The numbers that follow are not calculations or measurements: all are machine-learned estimates of what the specified method would give. Some random noise has been added.

If ML-HSE06 is used for the (Se_Si + Cu_i) complex in Si-I, the resulting binding energy (positive if they attract) (between neutral defects) is 0.3 eV.
ML-HSE06 puts the binding energy (positive if they attract) (between neutral defects) for a defect pair of a substitutional Br atom and a substitutional Mn atom in Ge at about 1.6 eV.
For an extra ruthenium atom between lattice sites added to a vacancy with three Bi on neighbouring lattice sites in diamond cubic silicon (remark: all defects neutral), the ML-HSE06 interstitial-to-cluster binding energy is about 1.21 eV.
For the interstitial detachment energy (cost of moving the added interstitial far from the cluster, all species neutral) for a single hydrogen interstitial added to a vacancy with four Sn on neighbouring lattice sites in silicon, the ML-HSE06 value is about 1.1 eV.
Property: Eb for neutral defects (positive if bound); system: the (Mn_Si–Nbᵢ) defect complex in Si-I; ML-HSE06 value: 2.8 eV.
What does ML-HSE06 give for the total binding energy (fully separated minus clustered, neutral charge states throughout) of a cluster of one Al and one In substituted next to a vacancy in α-germanium? 1.6 eV.
According to ML-HSE06, the total binding energy (energy released on assembling the neutral cluster from isolated neutral defects) for a dopant-vacancy complex of composition N2ZnV in Ge equals 4.3 eV.
Evaluating the cluster binding energy (isolated neutral vacancy and dopants minus the neutral cluster) for a single P2Se2V defect in diamond-cubic Ge with ML-HSE06 gives about 7.68 eV.
The Eb for neutral pair from neutral constituents (energy cost of separating the pair) for the Au_i–N_Ge complex in α-germanium, according to ML-HSE06, is 1.8 eV.
At the ML-HSE06 level, the binding energy (neutral pair from neutral constituents, isolated defects minus complex) for interstitial Nb next to interstitial Ti in diamond cubic Si (Fd-3m) is 1.0 eV.
